Machine-learning estimates, not calculations

PmPo(100) [Fm$\bar{3}$m]/MgO$_2$H$_2$(0001) [P$\bar{3}$m1] by ML-predicted r2SCAN+rVV10 (remark: this method failed a lab check: work of separation) → work of separation 0.37 J/m²
Cr$_3$Si(100) [Pm$\bar{3}$n]/RuO$_2$(100) [P4$_2$/mnm] by ML-predicted r2SCAN+rVV10 → work of separation 4.43 J/m²
Pd(100) [Fm$\bar{3}$m]/Ir$_2$Si(100) [Pnma] by ML-predicted r2SCAN+rVV10 → work of separation 3.9 J/m²
Ru$_5$Si$_3$(010) [Pbam]/HoMg(100) [Pm$\bar{3}$m] by ML-predicted r2SCAN+rVV10 → work of separation 3.78 J/m²
Pm-3m YPt3(100) on P63/mmc V2AlC(0001) by ML-predicted r2SCAN+rVV10 → work of separation 5.32 J/m²
BaPbO$_3$(110) [Imma]/BaMg$_2$As$_2$(0001) [P$\bar{3}$m1] by ML-predicted r2SCAN+rVV10 → work of separation 1.51 J/m²
Pnma SrZrO3(001) on F-43m VFeSb(110) by ML-predicted r2SCAN+rVV10 → work of separation 2.17 J/m²
Pm-3m YPd3(100) on I41/amd Sn(101) by ML-predicted r2SCAN+rVV10 → work of separation 2.97 J/m²
MoC(11$\bar{2}$0) [P$\bar{6}$m2]/YSi$_2$(101) [I4$_1$/amd] by ML-predicted r2SCAN+rVV10 → work of separation 2.92 J/m²
NaScO$_2$(10$\bar{1}$4) [R$\bar{3}$m]/Ca$_3$GeO(121) [Imma] by ML-predicted r2SCAN+rVV10 → work of separation 0.62 J/m²
CrN(100) [Fm$\bar{3}$m]/CuGaSe$_2$(101) [I$\bar{4}$2d] by ML-predicted r2SCAN+rVV10 → work of separation 1.06 J/m²
La(111) [Fm$\bar{3}$m]/SnSe$_2$(0001) [P$\bar{3}$m1] by ML-predicted r2SCAN+rVV10 (remark: this method failed a lab check: work of separation) → work of separation 3.13 J/m²
KTbS$_2$(10$\bar{1}$4) [R$\bar{3}$m]/MoSe$_2$(0001) [P6$_3$/mmc] by ML-predicted r2SCAN+rVV10 → work of separation 0.29 J/m²
interface between Sb(0001) and Nb$_2$O$_5$(110) by ML-predicted r2SCAN+rVV10 (remark: this method failed a lab check: a work of adhesion's change between two substrates) → work of separation 0.36 J/m²
SrMg(110) [Pm$\bar{3}$m]/CaCl$_2$(110) [Pnnm] by ML-predicted r2SCAN+rVV10 (remark: this method failed a lab check: work of separation) → work of separation 0.44 J/m²
TiTe$_2$(0001) [P$\bar{3}$m1]/TiS$_3$(10$\bar{1}$) [P2$_1$/m] by ML-predicted r2SCAN+rVV10 (remark: this method failed a lab check: work of separation) → work of separation 0.3 J/m²
Ti$_3$AlC(111) [Pm$\bar{3}$m]/BaMoO$_3$(111) [Pm$\bar{3}$m] by ML-predicted r2SCAN+rVV10 → work of separation 3.86 J/m²
Cr(111) [Im$\bar{3}$m]/ZrIr$_3$(111) [Pm$\bar{3}$m] by ML-predicted r2SCAN+rVV10 → work of separation 4.38 J/m²
C(0001) [P6$_3$/mmc]/BaAg$_2$(112) [Imma] by ML-predicted r2SCAN+rVV10 → work of separation 0.53 J/m²
Im-3m V(110) on I4/mmm SrO2(001) by ML-predicted r2SCAN+rVV10 (remark: this method failed a lab check: work of separation) → work of separation 6.89 J/m²
Co$_2$FeAl(110) [Fm$\bar{3}$m]/PrMg(100) [Pm$\bar{3}$m] by ML-predicted r2SCAN+rVV10 → work of separation 2.93 J/m²
I4/mmm WSi2(001) on P21/m ZrTe3(001) by ML-predicted r2SCAN+rVV10 → work of separation 0.94 J/m²
Pt$_3$Si(11$\bar{1}$) [C2/m]/AlO$_2$H(100) [Pnma] by ML-predicted r2SCAN+rVV10 (remark: this method failed a lab check: work of separation) → work of separation 0.47 J/m²
ZrB$_2$(10$\bar{1}$1) [P6/mmm]/Tl(10$\bar{1}$0) [P6$_3$/mmc] by ML-predicted r2SCAN+rVV10 → work of separation 1.59 J/m²